Task: estimate the ML-r2SCAN+rVV10 result for In25Si34Sb3Se38 glass (remark: a learned potential made the glass).
Answer: Young's modulus E 42.2 GPa